{"formula": "NiSn(AlO3)2", "sg": "R-3m", "xc": "ML-r²SCAN+U and HSE06", "static dielectric constant ε0": 9}
{"formula": "Al2CS", "sg": "I-42d", "xc": "ML-DFT-r2SCAN", "static dielectric constant ε0": 10}
{"formula": "YNbO4", "sg": "Pmmn", "xc": "ML-r²SCAN+U, with HSE06's ε∞", "static dielectric constant ε0": 20}
{"formula": "GdYLuAg3Se3S3", "sg": "P-1", "xc": "ML-HSEsol", "static dielectric constant ε0": 16}
{"formula": "Dy2CaGeO6", "sg": "P21/c", "xc": "ML-DFT-HSE06", "static dielectric constant ε0": 18}
{"formula": "LaCu2SnSeS3", "sg": "P1", "xc": "ML-r²SCAN and r²SCAN+rVV10", "static dielectric constant ε0": 21}
{"formula": "KNaLu2O4", "sg": "R3m", "xc": "ML-DFT-HSE06", "static dielectric constant ε0": 14}
{"formula": "SrMg2Ga2N4", "sg": "P4/m", "xc": "ML-DFT-HSE06", "static dielectric constant ε0": 18}